Neural-network predictions for materials that may not exist

chromium bismuth selenide (Cr₅Bi₄Se) (space group I4/mmm), (001) surface plane by ML-DFT-r2SCAN => CH₃ adsorption energy (r2SCAN) 0.97 eV
Y-Mn-Al compound Y₂Mn₃Al (space group R3̄m) by ML-DFT-r2SCAN => predicted band gap 0.00 eV
calcium magnesium silicide (Ca₅Mg₂Si₂) (space group Cmce), (010) surface plane by ML-DFT-r2SCAN => WF 3.08 eV
calcium platinum tin oxide (CaPtSnO₄) (space group Pmc2₁) by ML-r²SCAN+U => G-modulus 61 GPa
AlAs0.5625Sb0.4375/In0.1875Al0.8125As0.9375Sb0.0625 on InP(001) by ML-HSE06 + spin-orbit coupling (remark: this method failed a lab check) => valence band offset Ev(first layer) − Ev(second layer) 0.21 eV
Ag₆Cr₂O₇ClF₃ (space group P3m1) by ML-DFT-r2SCAN (remark: without LO-TO splitting) => ω_max(Γ) 892 cm⁻¹
Ba2ZnSi2O7 (space group P-421m) by ML-GW (G₀W₀@r²SCAN) => predicted band gap 6.97 eV
tetragonal Ta₂B(101)/perovskite YScO₃(100) by ML-r²SCAN+rVV10 with HSE06 band edges (remark: this method failed a lab check) => Ec − EF at the interface 2.12 eV
bismuth zirconium tantalum oxide (BiZrTaO₆) (space group P3̄1c) by ML-DFT-HSE06 => predicted band gap 3.48 eV
BaIn6Bi4 (space group P-6m2) by ML-DFT-HSE06 => predicted band gap 0.00 eV
Sr2MnWO6 (space group C2/m) by ML-r²SCAN+U => predicted band gap 2.18 eV
NaCa3SiS3 (space group Pban), B on Si's site, in the growth that favours it most by ML-r²SCAN with HSE06 band edges (remark: further charges may be stable) => defect formation energy at mid-gap 2.00 eV
In0.3125Ga0.6875As/In0.0625Al0.25Ga0.6875As0.4375Sb0.5625 on In0.65Ga0.35As(001) by ML-HSE06 + spin-orbit coupling (remark: this method failed a lab check) => conduction band offset Ec(second layer) − Ec(first layer) 0.67 eV
Zr-Fe-Co-Ir compound Zr₁₅Fe₄₀Co₂Ir₃ (space group R3̄) by ML-DFT-PBEsol => resistivity ρ at 300 K 75 micro-ohm cm
strontium aluminum phosphide (Sr₃AlP₃) (space group P6₃/m), (123̄0) surface plane, from the bulk band edges by ML-DFT-HSE06 => ionization energy 3.83 eV
Ca₂MgTeO₆ (space group C2/m), nitrogen at the oxygen position by ML-DFT-HSE06 (remark: further charges may be stable) => (0/1-) defect level above the top of the valence band 2.44 eV
rubidium sodium thorium telluride (Rb₃NaTh₂Te₆) (space group C2/m) by ML-DFT-HSE06 => predicted band gap 2.49 eV
FeAl/AlGaN₂(0001) Schottky contact by ML-DFT-r2SCAN => interfacial energy per unit area (γ_int) 1.13 J/m2
In0.125Ga0.875N/Al0.25Ga0.75N on GaN(0001) by ML-HSE06 + spin-orbit coupling (remark: this method failed a lab check) => valence band offset Ev(first layer) − Ev(second layer) 0.35 eV
Yb-Pd-Sn compound Yb₃Pd₄Sn₄ (space group Immm), (114) surface plane by ML-DFT-r2SCAN => E_surf 0.97 J/m2
potassium tin chloride (KSnCl₃) (space group R3c) by ML-r²SCAN+rVV10 => formation energy from the elements -1.64 eV/atom
In₀.₉₃₇₅Ga₀.₀₆₂₅P₀.₄₃₇₅Sb₀.₅₆₂₅/In₀.₁₈₇₅Al₀.₈₁₂₅As₀.₁₂₅Sb₀.₈₇₅ heterostructure, coherently strained to (001)-oriented InAs by ML-HSE06 + spin-orbit coupling (remark: this method failed a lab check) => conduction band offset Ec(second layer) − Ec(first layer) 0.87 eV
rhombohedral Ga₂O₃(011̄2) covered by tetragonal LaOF(100) by ML-r²SCAN+rVV10 with HSE06 band edges => valence band offset Ev(film) − Ev(substrate) 0.43 eV
InICl₂ (space group Fddd) by ML-r²SCAN+rVV10 => formation energy from the elements -1.14 eV/atom